ML-r2SCAN gives SrAl2Sn2 in Fm-3m a formation energy per atom of -0.23 eV/atom. ML-HSE06 gives Zr on Al's site in Al2CS in P-4m2 (remark: further charges may be stable) an E(0/1-) - E_VBM of 1.74 eV. an ML model of the study of a defect (r²SCAN, against HSE06's band edges) predicts that V on Zr's site in Zr2ON2 in C2/m (remark: further charges may be stable) has a defect formation enthalpy at mid-gap E_F under the growth conditions most favourable to the defect of 1.50 eV. ML-r²SCAN on a learned potential's paths gives Cu vacancy hopping in CuBS2 in P-42m (ion charge: 1, path: the easiest) a migration energy ΔE_m of 0.74 eV. ML-r²SCAN+rVV10 predicts that amorphous Ge44Sb14Te42 (remark: a learned potential made the glass) has a formation energy per atom (E_form) of 0.09 eV/atom. ML-r²SCAN+rVV10 with HSE06 band edges predicts that the Sb(01-12)–single-layer Bi2Se3 interface (remark: this method failed a lab check) has a φ_Bn of -0.73 eV. ML-PBEsol predicts that La4MgZnGe4 (20-1) in C2/m has a workfunction of 2.81 eV. ML-r²SCAN with HSE06 band edges predicts that a film of LuSi on AlN(000-1) (remark: this method failed a lab check) has a φ_Bn of 2.58 eV.